Surrogate-model predictions

At the ML-estimated HSE06 level, the Cr interstitial with N substituting for O as its nearest neighbour in HfO2 (Pca21) shows a binding energy (positive if they attract) (N_O(-1) + Cr_i(+3) → N_O–Cr_i(+2)) of 1.51 eV. At the ML-estimated HSE06 level, the 1NN complex of P occupying one O site with Zn at a site normally held by Sn in rutile SnO2 (P42/mnm) shows a binding energy in the neutral charge state of 3.91 eV. According to ML-HSE06, the Cr_i-Si_i complex in silicon has a complex binding energy, Cr_i(+1) + Si_i(+1) → Cr_i–Si_i(+2) of 1.01 eV. At the estimated HSE06 level, Al on C's site next to Mg on Si's site in 4H-SiC shows an energy lowering upon pairing, Al_C(0) + Mg_Si(-2) → Al_C–Mg_Si(-2) of 0.51 eV. According to ML-predicted HSE06, Fe substituting for Zr paired with a Ga_Zr substitution in m-ZrO2 has a fixed-charge binding energy (q = -3) of -0.16 eV. At the ML-estimated HSE06 level, an interstitial Fe atom in the first coordination shell of the Ca_Al substitutional defect in α-Al2O3 (R-3c) shows a binding energy (positive if they attract) (Ca_Al(-1) + Fe_i(+3) → Ca_Al–Fe_i(+2)) of 1.74 eV. At the surrogate HSE06 level, one C atom in place of a host O atom immediately neighbouring a vacancy on the Si sublattice in α-quartz SiO2 shows a neutral-state association energy of 6.77 eV. At the ML-estimated HSE06 level, an Y_Zr substitution next to interstitial Mn in Hf0.5Zr0.5O2 in hafnia's polar orthorhombic form, with Hf and Zr in alternate (001) planes shows an equilibrium binding energy at the conduction band's bottom of -0.09 eV. According to surrogate HSE06, the Be_In-C_i pair in bixbyite In2O3 has a complex binding energy for total charge +1 of 2.66 eV. At the ML-predicted HSE06 level, W on the In site beside Sc substituting for Ga in crystalline InGaZnO4, with Ga and Zn ordered in rows shows an energy released by the reaction Sc_Ga(0) + W_In(+1) → Sc_Ga–W_In(+1) of 0.08 eV. At the surrogate HSE06 level, the 1NN complex of Se occupying one N site with a single Si atom replacing Ga in wurtzite GaN shows a binding energy with the Fermi level at mid-gap of -0.77 eV. According to ML-predicted HSE06, interstitial F next to interstitial H in β-Ga2O3 (C2/m) has a binding energy associated with F_i(-1) + H_i(+1) → F_i–H_i(0) of 0.97 eV.